Rough figures, taken from calculations and perturbed at random

Al2O3, interstitial Zn atom, q = +2, corundum; approximate r2SCAN; long-range migration barrier (in all three dimensions) 2.34 eV
HfZrO4 (space group Pc), F on O's site next to Y on Hf's site, an ordered alloy; approximate HSE06; +1/0 thermodynamic level below the CBM 5.38 eV
silicon, Ga_Si substitutional defect adjacent to substitutional Te on the Si site; approximate HSE06; (+1/0) level measured from the valence band maximum 1.34 eV
monoclinic HfO2, Ca_Hf substitution next to a Cu atom at an interstitial site; approximate HSE06 (remark: the host may rearrange around Ca_Hf(0)); binding energy evaluated at the host's own trapped hole's level -0.11 eV
4H-SiC, nitrogen at a carbon site next to sulfur at a carbon site; approximate HSE06; +3/+2 thermodynamic level below the CBM 0.9 eV
low quartz (SiO2), 1NN complex of the Hf-on-Si substitution with a single O vacancy; approximate HSE06; transition level for 0/-1 relative to the VBM 6.84 eV
wurtzite GaN, Mn_Ga-Sc_Ga pair; approximate HSE06; transition level below conduction band (0/-1) 1.37 eV